monoclinic Cu2Ga2SeS3 [C2, monoclinic], Ga antisite on the Cu site, in the growth that favours it most / ML-r²SCAN with HSE06 band edges (remark: further charges may be stable) / formation energy with Fermi level in mid gap 1.42 eV
tetragonal HgGaAlSiAs4 [P-421m, tetragonal] / ML-r²SCANh / electronic permittivity 10.9
TaB2 on β-Ga2O3(100) / ML-r²SCAN with HSE06 band edges (remark: this method failed a lab check) / electron barrier 0.27 eV
InSnSe3 [P-1], (031) surface / ML-r²SCAN+rVV10 / surface energy 0.29 J/m²
a-SiO2/a-HfO2 interface with Te–U oxide interlayer (cation ratio 75:25) / ML-r²SCAN (remark: a learned potential made the glass; this method failed a lab check; the HfO2 is largely crystalline) / threshold shift -0.729 V
a-Ta2O5–Sc2O3–TiO2–La2O3 (70.4 mol% Ta2O5, 11.1 mol% Sc2O3, 14.8 mol% TiO2, 3.7 mol% La2O3) / ML-r²SCAN (remark: a learned potential made the glass) / static dielectric constant 19.5
ErSb(100) on top of CaTa4O11(11-20) / ML-r²SCAN+rVV10 with HSE06 band edges (remark: this method failed a lab check; 4f levels left out) / electron barrier 0.80 eV
a-Ge68Te32 (at.%) / ML-r²SCAN+rVV10 (remark: a learned potential made the glass) / formation energy 0.14 eV/atom